# Approximate values from a learned model for materials that may not exist (not first-principles results)

Task: estimate the ML-r²SCAN+rVV10 result for the (10-13) surface of Tb4SeS3 (P63/mmc).
Answer: surface energy 1.22 J/m2

Q: What does ML-r²SCAN+rVV10 give for 1L-phosphorene in contact with Td-WTe$_2$?
A: The unrelaxed work of separation is 0.30 J/m².

Task: estimate the ML-r²SCAN+rVV10 result for orthorhombic As2 In1 K2 Rb1 (Cmce).
Answer: bulk modulus 22.0 GPa

Task: estimate the ML-r²SCAN+rVV10 result for indium (101) on top of boron nitride (110) (zinc blende type) (remark: this method failed a lab check).
Answer: work of separation 0.47 J/m²

Task: estimate the ML-HSE06 with spin–orbit coupling result for Si$_{0.5625}$Ge$_{0.4375}$/Si$_{0.125}$Ge$_{0.875}$, pseudomorphic on Ge(110) (remark: this method failed a lab check).
Answer: electron barrier from the first layer into the second 0.18 eV

Task: estimate the ML-r²SCAN+rVV10 with HSE06 band edges result for hexagonal magnesium (10$\bar{1}$1) deposited on silicon carbide (100) (F$\bar{4}$3m) (remark: this method failed a lab check).
Answer: electron barrier 0.35 eV

Q: What does ML-r2SCAN meta-GGA give for rhombohedral copper indium oxide(01$\bar{1}$2) surface (R$\bar{3}$m)?
A: The ionization potential is 4.93 eV.

Task: estimate the ML-r²SCAN+rVV10 result for amorphous La9In13S72Te6 (remark: a learned potential made the glass).
Answer: density 3.72 g/cm³

Q: What does ML-r²SCAN+rVV10 give for monoclinic Ir1 Rh2 S4(001) surface (C2/m)?
A: The surface energy is 1.00 J/m2.

Task: estimate the ML-r²SCAN with HSE06's shift result for amorphous (HfO$_2$)$_{0.716}$(ZrO$_2$)$_{0.232}$(Y$_2$O$_3$)$_{0.053}$ (remark: a learned potential made the glass; this method failed a lab check).
Answer: estimated Tauc gap 5.32 eV

Q: What does ML-r2SCAN meta-GGA give for the (10-10) surface of Ta2FeCo3 (P63/mmc)?
A: The adsorption energy of NH3 by r2SCAN is -1.30 eV.

Q: What does ML-r2SCAN meta-GGA give for orthorhombic Lu1 Na1 O6 Ti2 (Pmn2$_1$)?
A: The formation energy is -3.33 eV/atom.

Task: estimate the ML-r2SCAN meta-GGA result for orthorhombic Al1 Co8 Mg8 Sn7 (Pnma).
Answer: plasma energy in r2SCAN 1.94 eV

Q: What does ML-HSE06 hybrid DFT give for the Zn$_\text{Li}$ defect in tetragonal Ge1 Li2 Se4 Zn1 (I$\bar{4}$) (remark: further charges may be stable)?
A: The transition level above valence band (0/-1) is 2.53 eV.

Q: What does ML-r²SCAN+U+rVV10 give for triclinic Ag6 Na5 O12(010) surface (P$\bar{1}$)?
A: The ionization potential is 5.52 eV.

Task: estimate the ML-r²SCAN+rVV10 with HSE06 band edges result for 1L-MoS$_2$ in contact with zinc (0001) (remark: this method failed a lab check).
Answer: electron barrier 0.37 eV

Task: estimate the ML-r2SCAN meta-GGA result for rhombohedral Bi3 H3 Pb2 S18 Sn4 (R3).
Answer: bulk modulus 25.6 GPa

Q: What does ML-r2SCAN meta-GGA give for rhombohedral Au1 Ba3 Rh8 (R3m)?
A: The plasma frequency is 3.58 eV.

Q: What does an ML model of a dielectric-dependent hybrid with spin–orbit coupling give for β-Al0.25Ga1.75O3/β-Al1.25In0.25Ga0.5O3 on β-Ga2O3(010) (remark: this method failed a lab check)?
A: The electron barrier from the first layer into the second is 0.50 eV.

Q: What does ML-r2SCAN meta-GGA give for monoclinic Na8 O22 Se4 Si3 Zr2 (P2$_1$/m)?
A: The shear modulus is 32.8 GPa.

Task: estimate the ML-r²SCAN+rVV10 with HSE06 band edges result for cubic YRh$_2$ (111) deposited on hexagonal aluminum nitride (11$\bar{2}$0) (remark: this method failed a lab check).
Answer: electron barrier 2.75 eV

Task: estimate the ML-DD-RSH-CAM result for the H$_\text{i}$ defect in tetragonal In2 Mo1 O6 (P4$_2$/mnm) (remark: further charges may be stable).
Answer: transition level above valence band (+1/0) 2.65 eV

Task: estimate the ML-HSE06 with spin–orbit coupling result for In$_{0.25}$Al$_{0.75}$As/Al$_{0.125}$Ga$_{0.875}$As$_{0.375}$Sb$_{0.625}$, pseudomorphic on InAs$_{0.0625}$P$_{0.9375}$(110) (remark: this method failed a lab check).
Answer: hole barrier from the first layer into the second -0.81 eV

Task: estimate the ML-HSE06+D3 result for Ag2HgGeTe4 (P3m1).
Answer: estimated band gap 0.00 eV

Task: estimate the ML-r2SCAN meta-GGA result for hexagonal Ba3 Na1 O1(10$\bar{1}$2) surface (P6$_3$/mmc).
Answer: work function 2.37 eV

Q: What does ML-r²SCAN with HSE06's shift give for amorphous Si60Al40 oxynitride with 70% N (remark: a learned potential made the glass; this method failed a lab check)?
A: The estimated Tauc gap is 4.79 eV.

Q: What does ML-r²SCAN+rVV10 give for rhombohedral H1 S1 Te1 V1 (R3m)?
A: The electron effective mass is 0.91 m_e.

Q: What does ML-HSE06 hybrid DFT give for the V$_\text{Be}$ defect in orthorhombic Al2 Be1 O6 Si1 (Pnma) (remark: further charges may be stable)?
A: The transition level above valence band (0/-1) is 1.65 eV.

Q: What does ML-r²SCAN+rVV10 give for PtCdBi (F-43m)?
A: The shear modulus is 24.6 GPa.

Q: What does ML-r2SCAN meta-GGA give for rhombohedral Al4 Ga3 Nd1 O12 (R32)?
A: The hole mass is 5.1 m_e.

Task: estimate the ML-r2SCAN meta-GGA result for cubic Ca6 O8 Pd1 (Fm$\bar{3}$m).
Answer: electronic permittivity 3.87

Q: What does ML-RPBE give for rhombohedral Ag4 Au5 Ca1 In1 La2(01$\bar{1}$2) surface (R$\bar{3}$m)?
A: The adsorption energy of C by RPBE is 3.48 eV.